Estimates only: a machine-learned model predicted what each named method would give, and no value below is a calculation or measurement. Some random noise has been added.

Within ML-estimated HSE06, the neutral-pair binding energy for a single C interstitial as a nearest neighbour of one Au atom in an interstitial position in zinc-blende GaP comes to 1.5 eV.
Modelling the Mo interstitial directly beside the Co_Sn substitutional defect in rutile SnO2 (remark: all defects neutral) with ML-estimated HSE06, one finds that the binding energy is about 4.7 eV.
ML-estimated HSE06 | one vanadium atom in place of a host Ga atom as a nearest neighbour of an interstitial Ru atom in GaP | pairing energy (isolated neutral defects minus neutral pair, positive if bound) | about 1.49 eV
The ML-estimated HSE06 data give the pair binding energy for the first-neighbour pair formed by a single Te atom replacing N and substitutional As on the N site in wurtzite AlN (remark: all defects neutral) as 0.5 eV.
According to ML-estimated r2SCAN, the relaxed work of separation (impurity left on the energetically preferred surface) for Co(0001) on Al-ended LiAlO2(101) (γ-LiAlO2 structure) with 7.2e14 N atoms per square centimetre where the two meet (remark: not checked against measurements) equals about 1.0 J/m².
Within the ML-estimated r2SCAN+rVV10 approximation, the relaxed interfacial work of separation for Pt(001) on O-ended delafossite-type PdCoO2(0001) with a sheet density of 7.3e14 N atoms per cm² between them (remark: this method has passed no lab check, and failed one on pairs that react) takes the value 0.2 J/m2.
The relaxed adhesion energy (work per area to split the interface, minimized over which surface keeps the impurity) that ML-estimated r2SCAN assigns to the Rh(111)/O-ended PtCoO2(0001) (delafossite structure) stack with 2.1e14 atoms/cm² of S between the layers (remark: not checked against measurements) is 2.1 J/m².
At the ML-estimated HSE06 level, the binding energy (drop in energy from two distant neutral defects to one neutral pair) for the Cl interstitial paired with Ta at a site normally held by Ge at nearest-neighbour distance in germanium is 1.4 eV.
